# Predictions of a model fitted to DFT for possibly hypothetical materials (not simulated directly)

Calculations on a neutral Ga vacancy in RuGa2Al [P42/mnm] (Ga-rich) with ML-r2SCAN+rVV10 yield an energy of formation of 2.47 eV. With ML-r2SCAN, we obtain for the neutral point defect Vac(Sn) in SnZr4C3 [P6_3/mmc] (under tin-rich conditions) an energy of formation of 2.00 eV. Calculations on a neutral Tc vacancy in MgCr6Tc9Ni3O33 [P3] (Tc-rich) with ML-r2SCAN yield an energy of formation of 3.24 eV. Calculations on the neutral point defect Vac(Cd) in Cd7Mg12Ba2 [P-6] (under cadmium-rich conditions) with ML-r2SCAN yield an energy of formation of 0.80 eV. Calculations on the neutral point defect Vac(Na) in InNaO2 [I4_1/amd] (under sodium-rich conditions) with ML-r2SCAN yield an energy of formation of 4.22 eV. With ML-r2SCAN, we obtain for a neutral Zn vacancy in Zn7HgSe4S4 [F-43m] (Zn-rich) an energy of formation of 3.51 eV. Calculations on the neutral point defect Vac(Zn) in Cd15Zn5Te16S4 [R3m] (under zinc-rich conditions) with ML-r2SCAN+rVV10 yield an energy of formation of 2.30 eV. With ML-r2SCAN, we obtain for the neutral point defect Vac(Ca) in PdIn2Y2La4Ca [Pmm2] (under calcium-rich conditions) an energy of formation of 1.27 eV. With ML-r2SCAN+U, we obtain for a neutral O vacancy in Cu2FeRhO4 [P2/m] (O-rich) an energy of formation of 3.56 eV. With ML-r2SCAN+rVV10, we obtain for the neutral point defect Vac(Bi) in Na2BiS4 [P4/nnc] (under bismuth-rich conditions) an energy of formation of 2.07 eV. Calculations on the neutral point defect Vac(N) in Sn2Al4CN [P-3m1] (under nitrogen-rich conditions) with ML-r2SCAN yield an energy of formation of 3.86 eV. With ML-r2SCAN+rVV10, we obtain for a neutral Sb vacancy in SmSbS3 [P21/c] (Sb-rich) an energy of formation of 1.99 eV. Calculations on the neutral point defect Vac(O) in PtMnAsO6 [C2/c] (under oxygen-rich conditions) with ML-r2SCAN yield an energy of formation of 2.21 eV. Calculations on a neutral Sb vacancy in Sb2O5 [P21] (Sb-rich) with ML-r2SCAN yield an energy of formation of 9.65 eV. With ML-r2SCAN, we obtain for the neutral point defect Vac(Ir) in IrSc2Si2 [P4/mbm] (under iridium-rich conditions) an energy of formation of 3.07 eV. Calculations on a neutral Pd vacancy in Sc3Zr2Pd4 [R-3m] (Pd-rich) with ML-r2SCAN yield an energy of formation of 2.18 eV.